formula & space group & theory & electron effective mass [electron masses] \\
\hline
Zn$_5$SeO$_4$ & I4/mmm & ML-DFT (r2SCAN) & 0.190 \\
Mg$_8$Zr$_7$Cr$_8$OsO$_{48}$ & P-31c & ML-DFT (r2SCAN) & 10.0 \\
Rb$_4$Zr$_2$Br$_5$Cl$_2$F$_5$ & P-1 & ML-r²SCAN+rVV10 & 11.0 \\
cesium gold protactinium telluride CsAuPaTe$_3$ & P-1 & ML-r²SCAN+rVV10 & 10.8 \\
Rb6Y4ScBr21 & P-3m1 & ML-r²SCAN+rVV10 & 8.0 \\
K4Na6Mg5Ge5S20 & I4/m & ML-r²SCAN+rVV10 & 0.72 \\
InGaAsP & Pmm2 & ML-r²SCAN+rVV10 & 0.069 \\
C$_{18}$H$_{10}$F$_8$ & P-1 & ML-DFT (r2SCAN) & 4.0 \\